At the ML-r²SCAN level, PdAl4 (R-3m) shows a universal anisotropy of 0.52.
According to ML-r²SCAN, Ba4HgAu3Ca2 (P-4m2, tetragonal) has a universal anisotropy of 0.253.
At the ML-r²SCAN level, CrZnTeO6 (P312, trigonal) shows a universal anisotropy of 1.57.
At the ML-r²SCAN level, Au4In3 (I4/mmm, tetragonal) shows a universal anisotropy of 2.08.
At the ML-r²SCAN level, Al2Lu3La3O12 (P42/nmc, tetragonal) shows a universal anisotropy of 0.057.
According to ML-r2SCAN+rVV10, SnGaGe3Te8 (R3m, rhombohedral) has a universal anisotropy of 1.67.
According to ML-r²SCAN, Nb2RaO6 (Pbam, orthorhombic) has a universal anisotropy of 1.92.
According to ML-r2SCAN+rVV10, GeSeS (Cmmm, orthorhombic) has a universal anisotropy of 9.1.